Estimates for ideal, clean interfaces

crystal  theory  W_sep [J/m^2]
Cmcm La₃TaO₇(100)/R3̄c LaAlO₃(011̄2) interface  ML-predicted r2SCAN+rVV10  2.86
Pm3̄m TiTc(111)/P6/mmm TaB₂(101̄1) interface  ML-predicted r2SCAN+rVV10  4.05